Machine-learning estimates, not calculations

We ran estimated r²SCAN+rVV10 on P-6m2 LiPd(10-10) on I4/mmm Ba2ZnN2(101) (remark: this method failed a lab check: work of separation) and found that its work of separation is 1.02 J/m².
We ran estimated r²SCAN+rVV10 on I-42d CdSnP2(110) on C2/m SrBi2O4(100) and found that its work of separation is 0.54 J/m².
We ran estimated r²SCAN+rVV10 on P6₃/mmc La (0001) covered by I4/mmm TiGa₃ (001) and found that its work of separation is 2.63 J/m².
When P3̄1m Ta₂N (112̄1̄) covered by P4₂/mnm IrO₂ (101) is calculated with estimated r²SCAN+rVV10, the work of separation is 4.87 J/m².
We ran estimated r²SCAN+rVV10 on P4/mbm Nb₃B₂ (111) covered by Cmcm LaRh (010) and found that its work of separation is 2.53 J/m².
When P6̄2m Pd₂Si (0001) covered by P6₃/mmc Hf (0001) is calculated with estimated r²SCAN+rVV10, the work of separation is 4.37 J/m².
We ran estimated r²SCAN+rVV10 on Fm-3m Co2FeAl(110) on P63mc BeO(10-10) (remark: this method failed a lab check: work of separation) and found that its work of separation is 0.82 J/m².
When Cmcm NiB (010) covered by P6₃mc MoN (101̄0) is calculated with estimated r²SCAN+rVV10, the work of separation is 3.1 J/m².
When Fm-3m Ag(110) on P-4m2 InGaSb2(100) [zincblende (110)] is calculated with estimated r²SCAN+rVV10 (remark: this method failed a lab check: work of separation), the work of separation is 1.22 J/m².
We ran estimated r²SCAN+rVV10 on Im3̄m Nb (110) covered by Fd3̄m LaNi₂ (111) and found that its work of separation is 2.7 J/m².
We ran estimated r²SCAN+rVV10 on I4/mmm Ca₄P₂O (001) covered by P4₁32 Ta₃Al₂C (100) (remark: this method failed a lab check: work of separation) and found that its work of separation is 1.68 J/m².
When Fm3̄m K₂SiF₆ (110) covered by P6₃/mcm Hf₅Ge₃ (101̄0) is calculated with estimated r²SCAN+rVV10 (remark: this method failed a lab check: work of separation), the work of separation is 0.9 J/m².